We used a machine-learned model to estimate what the named method would give for every value below; these are not calculations or measurements. Some random noise has been added.

The ML-predicted DFT-r2SCAN prediction for the solute segregation energy (energy with the dopant at its preferred interface site less that with it in the semiconductor) of an extra Ag atom between lattice sites at the interface between Ru and Si(111) (remark: an idealized interface) is about -1.95 eV.
ML-predicted DFT-r2SCAN | substitutional Ga at the boundary between Ge(001) and a film of ScSi (remark: an idealized interface) | bulk-to-interface segregation energy | about -0.4 eV
If ML-predicted DFT-r2SCAN is used for interstitial Ti in the interfacial region of Eu/Ge(001) (remark: an idealized interface), the resulting dopant segregation energy is about -2.8 eV.
According to ML-predicted DFT-r2SCAN, the interface segregation energy (referenced to the dopant inside the semiconductor, negative if the best interface site attracts it) for the Pd_i defect placed at the LaSi-on-Ge(110) interface (remark: an idealized interface) equals about -2.5 eV.
According to ML-predicted DFT-r2SCAN, the segregation energy (negative when the best interface site is more stable than a site inside the semiconductor) for interstitial Sc at the plane of contact between Ni2Si and Ge(110) (remark: an idealized interface) equals -2.7 eV.
At the ML-predicted DFT-r2SCAN level, the dopant segregation energy for the La0.9Ga0.1O1.5/SiGe(001) interface with a single N interstitial (remark: an idealized interface; a learned potential made the glass) is -1.95 eV.
